All results below come from a machine-learned surrogate that estimates what the named method would give; none is a calculation or measurement. Some random noise has been added.

In ML-predicted HSE06, the association energy (> 0 is attractive) for neutral pair from neutral constituents associated with a vacancy of Si next to Y on Si's site in α-quartz SiO2 (P3221) is 3.4 eV.
In the ML-predicted HSE06 description of F on O's site next to In on La's site in hexagonal La2O3 (P-3m1), the binding energy of the complex for neutral defects (positive if bound) is about 0.6 eV.
For reference, the ML-predicted HSE06 E_bind (neutral defects, positive if bound) for interstitial B next to interstitial F in rutile GeO2 (P42/mnm) is 3.9 eV.
Applied to In on B's site next to Re on B's site in BN (F-43m), ML-predicted HSE06 gives the binding energy (positive if they attract) (between neutral defects) as about 0.4 eV.
We report the ML-predicted HSE06 binding energy (separated minus paired, all defects neutral) for one Ge atom in place of a host Te atom and the Cr adatom in adjacent positions in the monolayer MoTe2 lattice as 1.34 eV.
With the ML-predicted HSE06 functional, the association energy (neutral pair from neutral constituents, > 0 is attractive) for the Cl_{O}–P_{Zn} complex in wurtzite zinc oxide (P63mc) works out to -0.70 eV.
Here the binding energy Eb (> 0 is attractive) for neutral defects for a nearest-neighbor Si_{B}–Au_{i} pair in cubic BAs (F-43m) is given by ML-predicted HSE06 as about 1.4 eV.
Using ML-predicted HSE06, we find that the binding energy (positive if they attract) (between neutral defects) for Cu_{Hf}-Si_{Zr} in monoclinic hafnium zirconate (HfZrO4) (Pc, no. 7, an ordered alloy) is about 1.0 eV.
When vanadium at an interstitial site next to a bromine-for-phosphorus substitution in gallium(III) phosphide is treated with ML-predicted HSE06, the Eb for neutral pair from neutral constituents (isolated defects minus complex) is 0.4 eV.
